Rough figures, taken from calculations and perturbed at random.

Checked the approximate r2SCAN (VASP, on a learned potential's structure, cutoff ev: 450, mesh ang: 32) ΔE_seg per defect for Cu Σ5(210) GB + C_i (site 2, ×2 cell) and got -0.99 eV.
If approximate LDA (VASP, on a learned potential's structure, mesh ang: 32) is used for a (21-30) grain boundary in Ru with O in hole 1, the resulting ΔE_seg per defect is -2.0 eV.
As for a Σ11(113) grain boundary in Cu with C in hole 1, in a 4-fold cell, the ΔE_seg per defect with approximate r²SCAN comes out at -0.50 eV.
With exchange and correlation described by approximate r2SCAN (VASP, on a learned potential's structure, coarse mesh), the ΔE_seg per defect for the Rh Σ5(210) grain boundary with C at interstitial site 1 is about -0.04 eV.
The ΔE_seg per defect that approximate r²SCAN assigns to a Σ3 twist (110) grain boundary in Mo with N in hole 2 is -1.09 eV.
The ΔE_seg per defect obtained with approximate r2SCAN (VASP, on a learned potential's structure, cutoff ev: 450, mesh ang: 32, semicore: True) for the Ru (10-15) grain boundary with substitutional S at the loose site is -1.27 eV.
Question: For a Σ7(123) grain boundary in Rh with S in hole 1, what is the ΔE_seg per defect in approximate r2SCAN (VASP, on a learned potential's structure, cutoff ev: 450, mesh ang: 32, semicore: True)? Answer: -2.16 eV.
Applied to the Σ19(116) Cu GB (variant 2) with O_i at site 1, approximate r²SCAN gives the ΔE_seg per defect as about -0.68 eV.
Approximate LDA (VASP, on a learned potential's structure) predicts the ΔE_seg per defect for Rh Σ5(210) GB + P_i (site 1, ×2 cell) to be -2.40 eV.
Result for the Ru (10-13) grain boundary (structure 2) with substitutional S at the loose site, approximate r2SCAN (Ansatz, relaxing) level, ΔE_seg per defect: about -1.28 eV.
